Estimates, from a fitted model

For each compound: ML-estimated a lattice parameter [Å]; ML-estimated polycrystalline bulk modulus [gigapascals]
I4/mmm BaFe₂As₀.₈₃P₁.₁₇ 3.924 76
P-6m2 BeCe6P4 6.74 70
I4/mmm TmFeNiSi2 3.902 140
P4̄3n Fe₇MnP₄ 7.54 180
I4/mcm SiNi₄B₂Pt 6.48 230
I4/mcm InCa2Cl1.89Br3.11 7.22 19
P4/nmm NaMn₀.₉₇Co₀.₀₃As 4.193 39
P6₃/mmc V₂GeC₀.₅₅N₀.₄₅ 3.042 200
Fd-3m La2YNbO7 9.42 130
P4/mmm YbS₂ClO₄ 5.536 31
I4/mmm Y2Pb 5.081 58
I4/mmm Ca0.3Sr1.7SnO4 4.374 130
P6₃/m Sm₃SBr₃O₆ 9.48 72
Fd3̄m La₂HfTiO₇ 9.95 160
R3̄ Mn₃CoH₆O₁₀ 6.93 80
P6/mmm SnAu2 6.009 110
P6̄2m CeZnCu 6.97 61
I4/mmm ErCu₆.₁₇Ga₅.₈₃ 7.92 110
P-31m Na2ZnSn2C6N12 7.30 39
I4̄3m Nd₃Bi₅O₁₂ 11.04 71
I4₁md LaBPd 5.776 110
I4/mmm H₂Zn 4.316 27
P4/nbm Rb₂NaLaBr₆ 10.99 15
P63/mmc PdTe0.37Bi0.63 4.855 90